Estimates for ideal, clean interfaces

At the surrogate r2SCAN+rVV10 level, R-3m Sr3V2O8(01-12) on P31c Si3N4(10-10) shows a work of separation per unit area of 2.02 J m⁻².

At the surrogate r2SCAN+rVV10 level, Pm-3m HfRu (110)/P-3m1 CaMg2Sb2 (0001) (remark: this method failed a lab check: work of separation) shows a work of separation per unit area of 1.68 J m⁻².

According to surrogate r2SCAN+rVV10, Pnma Nb2C (100)/P63/m LaBr3 (10-10) (remark: this method failed a lab check: work of separation) has a work of separation per unit area of 0.92 J m⁻².

At the surrogate r2SCAN+rVV10 level, I4/mmm ZrAl3(001) on Fm-3m LiI(100) (remark: this method failed a lab check: work of separation) shows a work of separation per unit area of 0.29 J m⁻².